Hg3As4O12I2 (P-1), O vacancy by ML-r2SCAN+rVV10 with HSE06 band edges (remark: further charges may be stable) => transition level ε(0/-1) measured from the VBM 1.93 eV
zirconium dioxide (ZrO2) (Pbca, No. 61), nitrogen substituting for oxygen (N(O)) by ML-r2SCAN with HSE06 band edges (remark: further charges may be stable) => transition level ε(0/-1) measured from the VBM 2.16 eV
Zn4CdHg2Te3Se4 (P-1, No. 2), lithium substituting for mercury (Li(Hg)) by ML-r2SCAN+rVV10 with HSE06 band edges (remark: further charges may be stable) => transition level ε(0/-1) measured from the VBM 0.02 eV
yttrium nitride (YN) (Fm-3m, No. 225), carbon substituting for nitrogen (C(N)) by ML-r2SCAN with HSE06 band edges (remark: further charges may be stable) => transition level ε(0/-1) measured from the VBM 0.71 eV
LaZnAsO (P4/nmm, No. 129), iron substituting for zinc (Fe(Zn)) by ML-r2SCAN with HSE06 band edges (remark: further charges may be stable) => transition level ε(0/-1) measured from the VBM 0.97 eV
Bi6SeO12 (R-3, No. 148), tin substituting for bismuth (Sn(Bi)) by ML-HSE06 (remark: further charges may be stable) => transition level ε(0/-1) measured from the VBM 2.15 eV
Ca2PtSnO6 (P2_1/c, No. 14), antimony substituting for tin (Sb(Sn)) by ML-HSE06 (remark: further charges may be stable) => transition level ε(0/-1) measured from the VBM 2.52 eV
Sr4Mo3WO16 (C2/c, No. 15), carbon substituting for oxygen (C(O)) by ML-r2SCAN with HSE06 band edges (remark: further charges may be stable) => transition level ε(0/-1) measured from the VBM 3.66 eV
Pr4O5Te (P-3m1, No. 164), magnesium substituting for tellurium (Mg(Te)) by ML-HSE06 (remark: further charges may be stable; 4f levels left out) => transition level ε(0/-1) measured from the VBM 1.56 eV
wadeite (K2ZrSi3O9), nitrogen substituting for oxygen (N(O)) by ML-HSE06 (remark: further charges may be stable) => transition level ε(0/-1) measured from the VBM 2.68 eV
KNdS2 (R-3m, No. 166), zirconium substituting for neodymium (Zr(Nd)) by ML-r2SCAN+rVV10 with HSE06 band edges (remark: further charges may be stable; 4f levels left out) => transition level ε(0/-1) measured from the VBM 3.14 eV
GaAl3N4 (Pmn2_1, No. 31), copper substituting for gallium (Cu(Ga)) by ML-r2SCAN with HSE06 band edges (remark: further charges may be stable) => transition level ε(0/-1) measured from the VBM 2.23 eV
GaTaO4 (C2/m), Fe on Ta's site by ML-r2SCAN with HSE06 band edges (remark: further charges may be stable) => transition level ε(0/-1) measured from the VBM 1.95 eV
Ge2(CN2)N2 (Aea2), N vacancy by ML-r2SCAN with HSE06 band edges (remark: further charges may be stable) => transition level ε(0/-1) measured from the VBM 2.87 eV
Ag2ZnSiS4 (Pc), Li on Zn's site by ML-HSE06 (remark: further charges may be stable) => transition level ε(0/-1) measured from the VBM 0.14 eV
Sb2HgSiTe4 (I-42m, No. 121), antimony vacancy (V(Sb)) by ML-HSE06 (remark: further charges may be stable) => transition level ε(0/-1) measured from the VBM 0.01 eV
GaAl3Sb4 (P-43m, No. 215), silicon substituting for antimony (Si(Sb)) by ML-r2SCAN+rVV10 with HSE06 band edges (remark: further charges may be stable) => transition level ε(0/-1) measured from the VBM 0.03 eV
CaSiRuO4 (P6_3/mmc, No. 194), calcium vacancy (V(Ca)) by ML-r2SCAN with HSE06 band edges (remark: further charges may be stable) => transition level ε(0/-1) measured from the VBM 0.61 eV
ZrOSe (P213), Dy on Zr's site by ML-r2SCAN with HSE06 band edges (remark: further charges may be stable; 4f levels left out) => transition level ε(0/-1) measured from the VBM 0.08 eV
Ba5Ta4O15 (P-3m1, No. 164), nitrogen substituting for oxygen (N(O)) by ML-r2SCAN with HSE06 band edges (remark: further charges may be stable) => transition level ε(0/-1) measured from the VBM 1.57 eV
Cu2HgGeSeS3 (Cm), Pt on Hg's site by ML-r2SCAN with HSE06 band edges (remark: further charges may be stable) => transition level ε(0/-1) measured from the VBM 0.64 eV
LiAlGeSiN4 (I-4), N on Li's site by ML-DD-RSH-CAM (remark: further charges may be stable) => transition level ε(0/-1) measured from the VBM 3.81 eV
SrIn2Se4 (Fddd, No. 70), selenium antisite on the indium site (Se(In)) by ML-HSE06 (remark: further charges may be stable) => transition level ε(0/-1) measured from the VBM 1.22 eV
La5InSe8 (I-4), Se on La's site by ML-r2SCAN+rVV10 with HSE06 band edges (remark: further charges may be stable) => transition level ε(0/-1) measured from the VBM 0.27 eV